Output of a DFT surrogate for real and hypothetical materials (not calculations).

[ML-r2SCAN+rVV10 shifted to the HSE06 gap] Zn₃Pr₃K₆SbSe₉ (C2/m): zero-frequency electronic refractive index = 2.44
[ML-r2SCAN shifted to the HSE06 gap] MnHfTeO₆ (I4₁md): zero-frequency electronic refractive index = 1.98
[ML-r2SCAN shifted to the HSE06 gap] Ag₈SeF₆ (R3̄): zero-frequency electronic refractive index = 2.40
[ML-r2SCAN shifted to the HSE06 gap] BaNaBO₃ (C2/m): zero-frequency electronic refractive index = 1.69
[ML-r2SCAN+rVV10 shifted to the HSE06 gap] Si₁₅H₁₇F₂NO₂ (P2₁): zero-frequency electronic refractive index = 2.02
[ML-r2SCAN+U shifted to the HSE06 gap] PtAs₄O₁₂ (C2/c): zero-frequency electronic refractive index = 1.96
[ML-r2SCAN+U shifted to the HSE06 gap] Mn6CoReF27 (P-1): zero-frequency electronic refractive index = 1.81
[ML-r2SCAN shifted to the HSE06 gap] ordered Cs₀.₅Rb₀.₅Ca₂Nb₃O₁₀ (P1̄): zero-frequency electronic refractive index = 2.00
[ML-r2SCAN+U shifted to the HSE06 gap] KMgCrF6 (C2/m): zero-frequency electronic refractive index = 1.408
[ML-r2SCAN+U shifted to the HSE06 gap] Mg2Ge2Ta2O9 (P-3c1): zero-frequency electronic refractive index = 2.06
[ML-r2SCAN+rVV10 shifted to the HSE06 gap] C₃₀H₂₄CdV₄O₈ (P1̄): zero-frequency electronic refractive index = 1.97
[ML-r2SCAN shifted to the HSE06 gap+SOC] Bi₂K₈Se (Immm): zero-frequency electronic refractive index = 2.61
[ML-r2SCAN+U shifted to the HSE06 gap] MoNbPaO₆ (Pnnm): zero-frequency electronic refractive index = 2.74
[ML-r2SCAN shifted to the HSE06 gap] Sr2YO3F (P21): zero-frequency electronic refractive index = 1.76
[ML-r2SCAN shifted to the HSE06 gap] Nb₂ScLuSrO₉ (P1̄): zero-frequency electronic refractive index = 2.08
[ML-r2SCAN+rVV10 shifted to the HSE06 gap] RbSbSe₂ (P1̄): zero-frequency electronic refractive index = 2.60
[ML-r2SCAN shifted to the HSE06 gap] GaAgOS (P2₁/c): zero-frequency electronic refractive index = 2.25
[ML-r2SCAN shifted to the HSE06 gap] BaAgPuO5 (C2/c): zero-frequency electronic refractive index = 2.33
[ML-r2SCAN+rVV10 shifted to the HSE06 gap] ZnPbAu2SeBr7 (P-1): zero-frequency electronic refractive index = 2.69
[ML-r2SCAN shifted to the HSE06 gap] PdRb₃F₅ (P4/mbm): zero-frequency electronic refractive index = 1.513
[ML-r2SCAN shifted to the HSE06 gap+SOC] UCaBa₂O₆ (Fm3̄m): zero-frequency electronic refractive index = 1.94
[ML-r2SCAN shifted to the HSE06 gap] CuRbPS₃ (P2₁/c): zero-frequency electronic refractive index = 2.16
[ML-r2SCAN shifted to the HSE06 gap] SrZnGa2S5 (R-3c): zero-frequency electronic refractive index = 2.24
[ML-r2SCAN+rVV10 shifted to the HSE06 gap] Si₂₆H₂₈FeF₂N₄O₁₀ (P1̄): zero-frequency electronic refractive index = 1.86